Estimates for ideal, clean interfaces

fcc Co(111)/TiSi2(010) [Cmcm] junction by ML-predicted r²SCAN+rVV10 → W_sep 4.57 J/m^2
cubic YPo(100)/tetragonal PrOBr(001) junction by ML-predicted r²SCAN+rVV10 (remark: this method failed a lab check: work of separation) → W_sep 0.34 J/m^2